Values estimated by a neural network for real and hypothetical materials.

ML-r2SCAN meta-GGA run on AlCrGeO6 (P42nm) finished: Curie Weiss temperature = 82 K
ML-r2SCAN meta-GGA run on Ga₂Ge₂Ni₃ (Immm, no. 71) finished: Curie Weiss temperature = 121 K